Output of a DFT surrogate for known or invented materials

| compound | symmetry | functional | electron density of states mass [m_e] |
|---|---|---|---|
| LaGa$_3$TeO$_3$F$_{10}$ | P4$_1$, #76 | ML-r2SCAN | 9.0 |
| Rb$_2$NaAgSe$_2$ | Ibam, #72 | ML-r²SCAN+rVV10 | 0.232 |
| SrHf$_3$Bi$_4$S$_{12}$ | P2$_1$2$_1$2$_1$, #19 | ML-r²SCAN+rVV10 | 1.38 |
| perovskite NdCrO$_3$ | - | ML-r²SCAN+U | 2.7 |
| Rb$_2$PdMn$_2$S$_4$ | P4/m, #83 | ML-r2SCAN | 3.9 |
| Li$_2$InSbSe$_4$ | I4$_1$, #80 | ML-r2SCAN | 0.70 |
| Zn4MnSe4Te | Imm2 | ML-r2SCAN | 0.180 |
| Be$_3$WN$_4$ | I$\bar{4}$2m, #121 | ML-r2SCAN | 1.28 |
| Sr$_3$Mn$_2$P$_2$PbO$_{12}$ | Pmm2, #25 | ML-r²SCAN+U | 2.01 |
| Zn3PSe4Br | P63mc | ML-r²SCAN+rVV10 | 0.84 |
| BaMgCr$_2$Bi$_4$O$_{14}$ | P$\bar{1}$, #2 | ML-r2SCAN | 6.3 |
| CdPtS$_2$ | Pmna, #53 | ML-r2SCAN | 0.84 |
| Se$_{14}$H$_6$Cl$_2$LiTa$_2$O$_8$ | P$\bar{1}$, #2 | ML-r²SCAN+rVV10 | 4.1 |
| Na$_8$Cd$_4$Si$_3$GeSe$_{16}$ | P2$_1$, #4 | ML-r²SCAN+rVV10 | 0.32 |
| Na3Ca2PuO6 | C2 | ML-r2SCAN | 17.2 |
| La3SbO7 | P2/c | ML-r2SCAN | 0.76 |
| Ca3SO6 | P21/c | ML-r2SCAN | 0.86 |
| C$_{12}$H$_{16}$ClN$_3$O$_2$S | P$\bar{1}$, #2 | ML-r²SCAN+rVV10 | 6.8 |
| Se14H24F4N4Ti | C2 | ML-r²SCAN+rVV10 | 8.0 |
| C8H16Cl2N4O2 | P21 | ML-r²SCAN+rVV10 | 8.0 |
| Na$_3$Ga$_3$Se$_2$O$_{12}$ | Ia$\bar{3}$d, #230 | ML-r2SCAN | 0.37 |
| NaTl2YCl6 | R3 | ML-r²SCAN+rVV10 | 3.0 |
| C$_{13}$H$_{18}$N$_4$O$_3$Re | P$\bar{1}$, #2 | ML-r²SCAN+rVV10 | 11.5 |
| Ni(C4H4N2)(OCN) | P21 | ML-r²SCAN+rVV10 | 8.4 |